Within ML-r²SCAN+U, double perovskite Y2NiRuO6 is found to have a distance to the next valence band of its spin of 0.012 eV.